Machine-learning estimates, not calculations

* zircon-type HfSiO4, nearest-neighbor Re_Si–V_O pair: surrogate HSE06 binding energy (positive if they attract) (Re_Si(+1) + v_O(0) → Re_Si–v_O(+1)) 1.53 eV